Sn(101)/GaTe monolayer was studied in ML-r2SCAN+rVV10, where its unrelaxed work of separation equals 0.30 J/m².

Within ML-r2SCAN+rVV10, monolayer WSSe (Se side down) on Al(110) is found to have a unrelaxed work of separation of 0.48 J/m².

TiS$_2$/MoSSe monolayer (S side down) was studied in ML-r2SCAN+rVV10, where its unrelaxed work of separation equals 0.29 J/m².

PtTe/PtSe$_2$ monolayer was studied in ML-r2SCAN+rVV10, where its unrelaxed work of separation equals 0.35 J/m².

monolayer GeSe on Cd(0001) was studied in ML-r2SCAN+rVV10, where its unrelaxed work of separation equals 0.55 J/m².

CoSi$_2$(111)/WSSe monolayer (S side down) was studied in ML-r2SCAN+rVV10, where its unrelaxed work of separation equals 0.38 J/m².

Cu(111)/GaS monolayer was studied in ML-r2SCAN+rVV10, where its unrelaxed work of separation equals 0.61 J/m².

Within ML-r2SCAN+rVV10, Ir(111)/α-In$_2$Se$_3$ monolayer (octahedral In down) is found to have a unrelaxed work of separation of 1.65 J/m².

Cu(100)/SnO monolayer was studied in ML-r2SCAN+rVV10, where its unrelaxed work of separation equals 1.24 J/m².

Within ML-r2SCAN+rVV10, Rh(100)/Bi$_2$Te$_3$ monolayer is found to have a unrelaxed work of separation of 3.07 J/m².

Zn(10$\bar{1}$0)/antimonene monolayer was studied in ML-r2SCAN+rVV10, where its unrelaxed work of separation equals 0.43 J/m².

monolayer SnS2 on Ru(0001) was studied in ML-r2SCAN+rVV10, where its unrelaxed work of separation equals 6.29 J/m².

Pd(110)/HfSe$_2$ monolayer was studied in ML-r2SCAN+rVV10, where its unrelaxed work of separation equals 1.41 J/m².

Within ML-r2SCAN+rVV10, IrO$_2$(110)/WSi$_2$N$_4$ monolayer is found to have a unrelaxed work of separation of 0.55 J/m².

Within ML-r2SCAN+rVV10, Cd(0001)/arsenene monolayer is found to have a unrelaxed work of separation of 0.44 J/m².

monolayer GaSe on PdTe2 was studied in ML-r2SCAN+rVV10, where its unrelaxed work of separation equals 0.25 J/m².

Within ML-r2SCAN+rVV10, monolayer WSi2N4 on TaC(100) is found to have a unrelaxed work of separation of 0.44 J/m².

monolayer GeS on AuAl2(111) was studied in ML-r2SCAN+rVV10, where its unrelaxed work of separation equals 1.24 J/m².

Within ML-r2SCAN+rVV10, monolayer BiOBr on Cu(110) is found to have a unrelaxed work of separation of 0.55 J/m².

Rh(111)/phosphorene monolayer was studied in ML-r2SCAN+rVV10, where its unrelaxed work of separation equals 3.84 J/m².

monolayer BiOCl on 1T-TaSe2 was studied in ML-r2SCAN+rVV10, where its unrelaxed work of separation equals 0.23 J/m².

Ru(10$\bar{1}$1)/Bi$_2$Te$_3$ monolayer was studied in ML-r2SCAN+rVV10, where its unrelaxed work of separation equals 2.98 J/m².

Ag(110)/HfS$_2$ monolayer was studied in ML-r2SCAN+rVV10, where its unrelaxed work of separation equals 0.82 J/m².

monolayer phosphorene on VS2 was studied in ML-r2SCAN+rVV10, where its unrelaxed work of separation equals 0.33 J/m².